Q: What does ML-r2SCAN+rVV10 give for tetragonal YPu4S4 [P4mm]?
A: The plasmonic quality −ε1/ε2 at 633 nm is 0.18.

Q: What does ML-r2SCAN give for orthorhombic NbAu2Dy [Pnma]?
A: The plasmonic quality −ε1/ε2 at 633 nm is 0.06.

Q: What does ML-r2SCAN give for Sr4Bi3C2Br2 [P2/m]?
A: The plasmonic quality −ε1/ε2 at 633 nm is 0.01.

Q: What does ML-r2SCAN give for monoclinic Zn3RhCu3 [C2/m]?
A: The plasmonic quality −ε1/ε2 at 633 nm is 0.61.

Task: estimate the ML-r2SCAN result for tetragonal GaNi4Ca2P3 [P-4m2].
Answer: plasmonic quality −ε1/ε2 at 633 nm 0.41

Q: What does ML-r2SCAN give for trigonal Ca3TaAl7Cu4SiW [P3m1]?
A: The plasmonic quality −ε1/ε2 at 633 nm is 0.08.

Task: estimate the ML-r2SCAN result for monoclinic In2Pt3Pd2 [C2/m].
Answer: plasmonic quality −ε1/ε2 at 633 nm 0.42

Q: What does ML-r2SCAN give for triclinic Ni5Ag3 [P1]?
A: The plasmonic quality −ε1/ε2 at 633 nm is 0.69.

Task: estimate the ML-r2SCAN result for tetragonal Sn8Zn2BaTe3 [P-42m].
Answer: plasmonic quality −ε1/ε2 at 633 nm 0.00

Task: estimate the ML-r2SCAN result for tetragonal Zn8Ni4Au [I4/mmm].
Answer: plasmonic quality −ε1/ε2 at 633 nm 0.21

Task: estimate the ML-r2SCAN result for AlZnPdPt8 [Immm].
Answer: plasmonic quality −ε1/ε2 at 633 nm 0.59

Q: What does ML-r2SCAN give for tetragonal ZnIr5Ni2B2 [P4/mbm]?
A: The plasmonic quality −ε1/ε2 at 633 nm is 0.21.

Q: What does ML-r2SCAN give for tetragonal Mn2SmSi2 [I4/mmm]?
A: The plasmonic quality −ε1/ε2 at 633 nm is 0.00.

Q: What does ML-r2SCAN give for tetragonal Pd5SiTi [P4/mmm]?
A: The plasmonic quality −ε1/ε2 at 633 nm is 0.01.

Task: estimate the ML-r2SCAN result for hexagonal Ir2Co8Y3Ba6 [P6/mmm].
Answer: plasmonic quality −ε1/ε2 at 633 nm 0.03

Task: estimate the ML-r2SCAN result for Ho8Sn7Rh8Pb [Imm2].
Answer: plasmonic quality −ε1/ε2 at 633 nm 0.00